Estimates for ideal, clean interfaces

ML-predicted r2SCAN+rVV10 predicts that P4/mmm CoPt(100) on Pm-3m ErMg(111) has a W_sep of 4.34 J/m^2.

ML-predicted r2SCAN+rVV10 gives TiC(100) deposited on CsAu(110) (remark: this method failed a lab check: work of separation) a W_sep of 0.67 J/m^2.

ML-predicted r2SCAN+rVV10 predicts that Re(0001) deposited on ZrIr3(111) has a W_sep of 6.16 J/m^2.

ML-predicted r2SCAN+rVV10 predicts that Co2AlSi2(01-11) deposited on BaB2Se6(001) (remark: this method failed a lab check: work of separation) has a W_sep of 0.74 J/m^2.

ML-predicted r2SCAN+rVV10 predicts that Ti6Ge5(010) deposited on ThN(100) has a W_sep of 2.15 J/m^2.

ML-predicted r2SCAN+rVV10 predicts that TiS3(001) deposited on hexagonal Si3N4(11-20) has a W_sep of 0.92 J/m^2.

ML-predicted r2SCAN+rVV10 gives MoC(11-20) deposited on HfO2(001) [Pbca] (remark: this method failed a lab check: work of separation) a W_sep of 2.19 J/m^2.

ML-predicted r2SCAN+rVV10 gives Fd-3m ZnAl2O4(100) on P-421m BaTe3(001) a W_sep of 1.2 J/m^2.

ML-predicted r2SCAN+rVV10 predicts that Mo(110) on SrO(001) (rock salt structure) (remark: this method failed a lab check: a work of adhesion's change between two substrates) has a W_sep of 1.14 J/m^2.

ML-predicted r2SCAN+rVV10 gives Co2Si(101) deposited on BaMg2Sb2(0001) (remark: this method failed a lab check: work of separation) a W_sep of 1.99 J/m^2.

ML-predicted r2SCAN+rVV10 predicts that YSi(010) deposited on KMgH3(110) (remark: this method failed a lab check: work of separation) has a W_sep of 0.89 J/m^2.

ML-predicted r2SCAN+rVV10 predicts that LuMg(100) deposited on Sb2S3(100) (remark: this method failed a lab check: work of separation) has a W_sep of 4.27 J/m^2.

ML-predicted r2SCAN+rVV10 predicts that V2O5(001) deposited on LaYO3(001) has a W_sep of 1.04 J/m^2.

ML-predicted r2SCAN+rVV10 gives P-6m2 ZrTe(10-10) on Cmcm V2B3(111) a W_sep of 1.14 J/m^2.

ML-predicted r2SCAN+rVV10 predicts that Pbam Ti9Se2(100) on I4/mmm Y2BiO2(101) has a W_sep of 2.43 J/m^2.

ML-predicted r2SCAN+rVV10 gives YRh2(111) deposited on FePd(001) a W_sep of 3.83 J/m^2.